At the ML-HSE06+SOC level, a MgS₁₋ₓTeₓ (x = 0.5)/Hg₀.₆₂₅Cd₀.₃₇₅S₀.₈₁₂₅Te₀.₁₈₇₅ heterostructure, (001) orientation, at the in-plane lattice constant of InAs₀.₉₃₇₅Sb₀.₀₆₂₅ (remark: this method failed a lab check) shows a conduction band discontinuity ΔE_c (positive if higher in Hg₀.₆₂₅Cd₀.₃₇₅S₀.₈₁₂₅Te₀.₁₈₇₅) of -1.58 eV.
According to ML-r2SCAN, Pt2SnGe (P-6m2) has a bulk elastic modulus of 152 GPa.
At the ML-r²SCAN+rVV10 level, Y in dilute solid solution in monoclinic Sb (antimony) (No. 12) shows an enthalpy of dissolution of the solute from its elemental form of -1.38 eV.
According to ML-r²SCAN+U, monoclinic Na₃Co(CO₃)(PO₄) (sodium cobalt carbonophosphate) (No. 4) (at 300 K) has an isotope-pure lattice thermal conductivity (LTC) of 1.29 W m⁻¹ K⁻¹.
At the ML-r2SCAN level, orthorhombic Ge₃O₁₆Ru₂Si₃ (No. 51) shows an average LTC at room temperature excluding isotope scattering, from r2SCAN Boltzmann transport calculations of 31.1 W m⁻¹ K⁻¹.
According to ML-r2SCAN, orthorhombic AlNb₄ (No. 69) has a predicted band-gap energy of 0.00 eV.
According to ML-r2SCAN, Mg3BeO4 (Pmn21) has a clamped-ion dielectric permittivity ε(∞) of 2.82.
At the ML-HSE06 level, amorphous Mg₅₃.₂O₃₄.₂N₁₂.₆ (remark: a learned potential made the glass) shows a predicted electronic band gap taking tail states into account of 2.83 eV.
At the ML-r2SCAN level, the tetragonal CoGe₃V₁₂(001) surface (No. 119) shows a work function φ of 4.02 eV.
According to ML-r2SCAN, monoclinic As₂B₄PSe (No. 10) has a shear modulus μ of 62 GPa.
According to an ML model of a learned potential, amorphous gallium-antimony-tellurium (24 at.% Ga, 4 at.% Sb and 72 at.% Te) has a volumetric mass density of 5.44 g/cm3.
According to ML-r²SCAN+rVV10, P42/mnm IrO2(100) on Pnma TaVO5(010) (remark: this method failed a lab check) has a work of interfacial separation of 1.47 J/m2.